Estimates for ideal, clean interfaces

Calculations on orthorhombic Ca₂Sn (001) with a tetragonal TiGa₃ (112) overlayer with surrogate r2SCAN+rVV10 (remark: this method failed a lab check: work of separation) yield a work of separation of 1.51 J/m2.